Learned estimates of DFT results for known or invented materials (not first-principles results).

| formula | theory | remark | elastic modulus (E) [GPa] |
|---|---|---|---|
| a-Hf0.63Y0.37Ox | ML-r²SCAN+rVV10 | a learned potential made the glass | 135 |
| amorphous Sn75S22Zn3 oxide | ML-r²SCAN+rVV10 | a learned potential made the glass | 93 |
| a-Si0.44Al0.33Hf0.18Ti0.05Ox | ML-r²SCAN+rVV10 | a learned potential made the glass | 95 |
| a-Mg0.71Hf0.29Ox | ML-r²SCAN+rVV10 | a learned potential made the glass | 134 |
| amorphous Ga44Ag39Zn17 oxide | ML-r²SCAN+rVV10 | a learned potential made the glass | 80 |
| a-Ta–C–H (19 at.% Ta, 72 at.% C and 9 at.% H, density 2.766 g/cm³) | ML-r²SCAN+rVV10 | a learned potential made the glass | 400 |
| a-In–Ag–Sb–Se (17 at.% In, 8 at.% Ag, 46 at.% Sb and 29 at.% Se) | ML-r²SCAN+rVV10 | a learned potential made the glass | 33.6 |
| Ni–Cu–Al–B metallic glass (72 at.% Ni, 17 at.% Cu, 2 at.% Al and 9 at.% B) | ML-r²SCAN | a learned potential made the glass; the modulus is about 15% above a fully relaxed glass's | 117 |
| a-Hf–Sb–S (48 at.% Hf, 4 at.% Sb and 48 at.% S) | ML-r²SCAN+rVV10 | a learned potential made the glass | 101 |
| a-Al-B-O-N (cation ratio Al:B = 83:17, N/(N+O) = 0.43) | ML-r²SCAN+rVV10 | a learned potential made the glass | 181 |
| a-La-Al-Y-O-N (cation ratio La:Al:Y = 62:20:18, N/(N+O) = 0.39) | ML-r²SCAN+rVV10 | a learned potential made the glass | 82 |
| a-Sc0.51Si0.49Ox | ML-r²SCAN+rVV10 | a learned potential made the glass | 94 |
| a-Mg0.47B0.37Si0.16Ox | ML-r²SCAN+rVV10 | a learned potential made the glass | 85 |
| amorphous Fe69P16Mg9Nb6 | ML-r²SCAN | a learned potential made the glass; the modulus is about 15% above a fully relaxed glass's | 130 |
| a-Si-In-O-N (cation ratio Si:In = 61:39, N/(N+O) = 0.21) | ML-r²SCAN+rVV10 | a learned potential made the glass | 103 |
| amorphous Cu37W21P31Fe11 | ML-r²SCAN | a learned potential made the glass; the modulus is about 15% above a fully relaxed glass's | 123 |